Surrogate-model predictions

formula & functional & remark & work of separation [J/m^2] \\
\hline
Fm-3m Al(100) on P21/c Ba3As14(010) & estimated r2SCAN+rVV10 & this method failed a lab check: work of separation & 0.62 \\
PtAl(111) on Hf$_{3}$Al$_{3}$C$_{5}$(0001) & estimated r2SCAN+rVV10 & - & 3.61 \\
ZrB$_{2}$(11$\bar{2}$0) on Cr$_{5}$B$_{3}$(001) & estimated r2SCAN+rVV10 & - & 5.02 \\
Ta$_{5}$Ge$_{3}$(110) on BaI$_{2}$(101) & estimated r2SCAN+rVV10 & this method failed a lab check: work of separation & 0.86 \\